# Predictions of a model fitted to DFT

ML-r²SCAN predicts that BaAg2Al (space group Cmm2) has an ε′(633 nm) of -6.5.